Machine-learning estimates, not calculations

ML-predicted r²SCAN+rVV10 run on γ′-Cu₃Al(100)/pyrite-type PdSb₂(111) interface finished: work of separation = 2.33 J/m²
ML-predicted r²SCAN+rVV10 run on rhombohedral RbLaS₂(0001)/tetragonal HfO₂(101) interface finished: work of separation = 0.21 J/m²
ML-predicted r²SCAN+rVV10 run on tetragonal Mn₂Au(110)/hexagonal NbN(10-11) interface finished: work of separation = 3.03 J/m²
ML-predicted r²SCAN+rVV10 run on P63/mmc NbSe2(0001) on Pbam PbZrO3(011) (remark: this method failed a lab check: work of separation) finished: work of separation = 0.35 J/m²
ML-predicted r²SCAN+rVV10 run on CsCl-type NdHg(100)/tetragonal CdZnTe₂(001) [zincblende (100)] interface (remark: this method failed a lab check: work of separation) finished: work of separation = 1.65 J/m²
ML-predicted r²SCAN+rVV10 run on rhombohedral Al₂O₃(0001)/tetragonal AlInAs₂(100) [zincblende (110)] interface finished: work of separation = 0.85 J/m²
ML-predicted r²SCAN+rVV10 run on β-Mo₂N(100)/anti-ThCr2Si2-type Gd₂BiO₂(103) interface finished: work of separation = 2.1 J/m²
ML-predicted r²SCAN+rVV10 run on Pm-3n Nb3Ge(100) on I-4 Zr3Te(100) finished: work of separation = 3.35 J/m²
ML-predicted r²SCAN+rVV10 run on rock-salt TbAs(100)/hexagonal Zr(10-11) interface finished: work of separation = 2.56 J/m²
ML-predicted r²SCAN+rVV10 run on Ccce AuSn4(110) on P42/m PdS(100) (remark: this method failed a lab check: work of separation) finished: work of separation = 1.67 J/m²
ML-predicted r²SCAN+rVV10 run on bcc W(100)/hexagonal Nb₂GaC(10-10) interface finished: work of separation = 3.13 J/m²
ML-predicted r²SCAN+rVV10 run on α-Pt₂Si(101)/β-W(100) interface finished: work of separation = 4.26 J/m²